| Compound | Symmetry | Case | Functional | Result |
|---|---|---|---|---|
| Rh3Pd (111) surface | Pm-3m, #221 | - | ML-RPBE | adsorption energy of OH by RPBE 0.42 eV |
| Fe3BaPd2 | P6/mmm | (21-30) surface | an ML model of the study of adsorption in HSE06+D4 (starting from r²SCAN+rVV10's structures) | adsorption energy of CO by HSE06+D4 -1.97 eV |
| Co2TiGa | Fm-3m | (110) surface | ML-RPBE | adsorption energy of O by RPBE -1.36 eV |
| CuAu3 (112) surface | I4/mmm, #139 | - | ML-BEEF-vdW, on RPBE's structures | adsorption energy of CO by BEEF-vdW -0.50 eV |
| Hf6Mn2InN4 (001) surface | Cmmm, #65 | - | ML-BEEF-vdW, on RPBE's structures | adsorption energy of OH by BEEF-vdW -1.72 eV |
| BaMg(SeO4)2 (0001) surface | R-3, #148 | - | an ML model of the study of adsorption in HSE06+D4 (starting from r²SCAN's structures) | adsorption energy of H2O by HSE06+D4 -0.94 eV |
| MoGe (110) surface | P4/nmm, #129 | - | an ML model of the study of adsorption in HSE06 (starting from r²SCAN's structures) | adsorption energy of S by HSE06 -1.67 eV |
| RhBi3 (001) surface | Pnma, #62 | - | ML-RPBE | adsorption energy of OH by RPBE 0.56 eV |
| Li2Cr2Si5O13 | P-1 | (010) surface | an ML model of the study of adsorption in HSE06 (starting from r²SCAN's structures) | adsorption energy of NH3 by HSE06 -0.91 eV |
| CuRh2O4 | P4122 | (001) surface | an ML model of the study of adsorption in HSE06 (starting from r²SCAN's structures) | adsorption energy of OH by HSE06 0.38 eV |
| ordered Ni2Ti0.5Zr0.5O4 (100) surface | F-43m, #216 | - | ML-RPBE | adsorption energy of HCOO by RPBE -0.71 eV |
| Ag12Te6Se (21-31) surface | R-3, #148 | - | ML-r2SCAN meta-GGA | adsorption energy of H by r2SCAN 0.22 eV |
| ZrAu2 | Pnma | (001) surface | an ML model of the study of adsorption in HSE06 (starting from r²SCAN's structures) | adsorption energy of H by HSE06 -0.25 eV |
| Ni2Al2Ge | P-3m1 | (11-20) surface | ML-RPBE | adsorption energy of CO by RPBE -1.04 eV |
| Zr4Cu13Ni3 | Pmm2 | (132) surface | ML-r2SCAN meta-GGA | adsorption energy of N by r2SCAN -1.48 eV |
| Ag3Cd (0001) surface | P63/mmc, #194 | - | ML-r2SCAN meta-GGA | adsorption energy of OOH by r2SCAN 3.72 eV |
| Ti4SnO10 | Cmmm | (110) surface | an ML model of the study of adsorption in HSE06+D4 (starting from r²SCAN's structures) | adsorption energy of OH by HSE06+D4 1.93 eV |
| LiHfGe (001) surface | P4/nmm, #129 | - | an ML model of the study of adsorption in HSE06+D4 (starting from r²SCAN+D4's structures) | adsorption energy of H by HSE06+D4 -0.05 eV |
| La2MoO6 | P21/c | (10-4) surface | an ML model of the study of adsorption in HSE06+D4 (starting from r²SCAN's structures) | adsorption energy of H by HSE06+D4 -0.67 eV |
| NaGa3Si (001) surface | Cmcm, #63 | - | ML-RPBE | adsorption energy of O by RPBE -0.44 eV |
| W3Pb (011) surface | Pmmn, #59 | - | ML-RPBE | adsorption energy of H by RPBE -0.50 eV |
| RbLiPrNbO5 (111) surface | P4/nmm, #129 | - | an ML model of the study of adsorption in HSE06+D4 (starting from r²SCAN's structures) | adsorption energy of H2O by HSE06+D4 -0.97 eV |
| Sc2Ga3Sn3Rh (110) surface | P2, #3 | - | ML-BEEF-vdW, on RPBE's structures | adsorption energy of N by BEEF-vdW -0.60 eV |
| FeNi9 | Cmc21 | (010) surface | ML-r2SCAN meta-GGA | adsorption energy of OH by r2SCAN -0.56 eV |